A fitted model's guesses for possibly hypothetical materials

## monoclinic As2Te3(001)/trigonal La2O2S(0001) heterointerface
ML-r²SCAN+rVV10 with HSE06 band edges results
valence offset (film less substrate): 1.14 eV

## monoclinic Ba5Ca2Co4Ni2Zn (No. 12)
ML-DFT-r2SCAN results
plasma frequency: 1.58 eV

## monoclinic Mg5Sb2Te2 (No. 12)
ML-DFT-r2SCAN results
bulk modulus: 35.0 GPa

## orthorhombic B7InS5 (No. 63)
ML-r²SCAN+rVV10 results
shear modulus: 28.6 GPa

## TiN(001) on MgCO3(10−14) (calcite structure)
ML-r²SCAN+rVV10 with HSE06 band edges results
electron barrier: 1.39 eV

## Ga0.0625In0.9375As/Al0.25Ga0.75As0.625Sb0.375 interface, coherently strained to (001)-oriented GaAs
ML-HSE06 with spin–orbit coupling results
remark: this method failed a lab check
hole barrier from the first layer into the second: -0.10 eV

## cubic Cu (copper) (No. 225), Au as a dilute alloying solute
ML-DFT-r2SCAN results
heat of solution from its element: 0.11 eV

## tetragonal Bi2Hf2O5Se2 (No. 139), N_O
ML-DFT-HSE06 results
remark: further charges may be stable
transition level above valence band (0/-1): 0.00 eV

## AlP/Ga0.6875Al0.3125Sb interface, coherently strained to (001)-oriented In0.475Al0.525As
ML-HSE06 with spin–orbit coupling results
remark: this method failed a lab check
electron barrier from the first layer into the second: 0.70 eV

## hexagonal zirconium niobium sulfide (ZrNb2S6) (No. 193)
ML-r²SCAN+rVV10 results
bulk modulus: 45.1 GPa

## tetragonal Cs2La2O8SnTi (No. 112)
ML-DFT-r2SCAN results
hole mass: 4.5 m_e

## CaHfO3/Pb0.5Sr0.5ZrO3 interface, coherently strained to (001)-oriented KTa0.5Sb0.5O3
an ML model of a dielectric-dependent hybrid with spin–orbit coupling results
remark: this method failed a lab check
hole barrier from the first layer into the second: -1.30 eV

## amorphous As45Ge8Se47
ML-r²SCAN+rVV10 results
remark: a learned potential made the glass
formation energy: -0.04 eV/atom

## Fm-3m Ag(100) on Cmcm YBO3(100)
ML-r²SCAN+rVV10 with HSE06 band edges results
remark: this method failed a lab check
electron barrier: 3.42 eV

## hexagonal strontium nickel silicide (Sr3NiSi5) (No. 189)
ML-DFT-r2SCAN results
plasma frequency: 3.24 eV

## tetragonal YZrSn intermetallic (No. 139)
ML-DFT-r2SCAN results
estimated band gap: 0.00 eV

## cubic HfIrBe4 intermetallic (No. 216), (111) surface plane
ML-DFT-r2SCAN results
adsorption energy of N by r2SCAN: -2.27 eV

## scheelite calcium wolframate, W_Ca, in the growth limit that most favours this defect
ML-r²SCAN with HSE06 band edges results
remark: further charges may be stable
formation energy with Fermi level in mid gap: 1.94 eV

## β-Al0.75Ga1.25O3/β-AlGaO3 on β-Ga2O3(010)
an ML model of a dielectric-dependent hybrid with spin–orbit coupling results
remark: this method failed a lab check
electron barrier from the first layer into the second: 0.31 eV

## amorphous Hf0.5Ga0.41Y0.09O1.75
ML-DFT-r2SCAN results
remark: a learned potential made the glass
static dielectric constant: 15.9

## amorphous Co61La18P21
ML-DFT-r2SCAN results
remark: a learned potential made the glass
density: 7.24 g/cm³

## monoclinic AsPd8Se2 (No. 12), (100) surface plane
an ML model of the study of adsorption in HSE06 (starting from r²SCAN's structures) results
adsorption energy of H by HSE06: -0.32 eV

## PbCa2(ScO3)2 (P1)
ML-DFT-r2SCAN results
electron effective mass: 1.11 electron masses

## Ni3B/6H-SiC(0001) metal-semiconductor junction
ML-DFT-r2SCAN results
interface energy: 1.48 J/m²